Task: estimate the ML-DFT-r2SCAN result for Ge and Sr on each other's sites in SrNiGe (Pnma) (charge: 0).
Answer: formation energy of a close antisite pair 3.41 eV

Q: What does ML-r²SCAN+U give for the interchange of one Ni atom and one V atom in monoclinic V2Ni2O7 (P21/c, monoclinic) (charge: 0)?
A: The formation energy of a close antisite pair is 2.88 eV.

Q: What does ML-DFT-r2SCAN give for Pd and Bi on each other's sites in Pd5C3Bi (R3) (charge: 0)?
A: The formation energy of a close antisite pair is 2.06 eV.

Q: What does ML-DFT-r2SCAN give for the interchange of one Sn atom and one Si atom in cubic SnV6Si (Pm-3, cubic) (charge: 0)?
A: The formation energy of a close antisite pair is 0.10 eV.

Task: estimate the ML-DFT-r2SCAN result for the interchange of one Cs atom and one Fe atom in orthorhombic FeCs4SbO6 (Amm2, orthorhombic) (charge: 0).
Answer: formation energy of a close antisite pair 3.28 eV

Task: estimate the ML-DFT-r2SCAN result for the interchange of one Al atom and one Ni atom in trigonal Hf6Al2Si3Ni5 (P312, trigonal) (charge: 0).
Answer: formation energy of a close antisite pair 1.37 eV

Q: What does ML-DFT-r2SCAN give for the interchange of one Tl atom and one Ta atom in rhombohedral TaTl3S2 (R3m, rhombohedral) (charge: 0)?
A: The formation energy of a close antisite pair is 3.23 eV.

Task: estimate the ML-DFT-r2SCAN result for the interchange of one Sn atom and one Zr atom in L21 SnZrRu2 (charge: 0).
Answer: formation energy of a close antisite pair 2.16 eV

Q: What does ML-DFT-r2SCAN give for the interchange of one Pd atom and one Sn atom in tetragonal SnPd5P (P4/mmm, tetragonal) (charge: 0)?
A: The formation energy of a close antisite pair is 2.37 eV.

Task: estimate the ML-DFT-r2SCAN result for the interchange of one Ca atom and one Mg atom in orthorhombic MgCaSi (Pnma, orthorhombic) (charge: 0).
Answer: formation energy of a close antisite pair 1.34 eV

Q: What does ML-DFT-r2SCAN give for the interchange of one Au atom and one Pt atom in orthorhombic AuPt2Y6 (Immm, orthorhombic) (charge: 0)?
A: The formation energy of a close antisite pair is 0.35 eV.

Q: What does ML-DFT-r2SCAN give for the interchange of one Mg atom and one Ga atom in monoclinic Ga2Mg3N4 (C2/c, monoclinic) (charge: 0)?
A: The formation energy of a close antisite pair is 1.08 eV.

Task: estimate the ML-DFT-r2SCAN result for the interchange of one Fe atom and one Ti atom in cubic Fe2Ti (Fd-3m, cubic) (charge: 0).
Answer: formation energy of a close antisite pair 1.23 eV

Q: What does ML-DFT-r2SCAN give for the interchange of one In atom and one Pt atom in trigonal Pt2Ir4In9 (P-3m1, trigonal) (charge: 0)?
A: The formation energy of a close antisite pair is 1.43 eV.

Task: estimate the ML-r²SCAN+U result for Ti and Lu on each other's sites in Lu2Ti2O7 (Fd-3m) (charge: 0).
Answer: formation energy of a close antisite pair 1.76 eV

Task: estimate the ML-DFT-r2SCAN result for the interchange of one Y atom and one V atom in orthorhombic Y15V (Cmmm, orthorhombic) (charge: 0).
Answer: formation energy of a close antisite pair 0.76 eV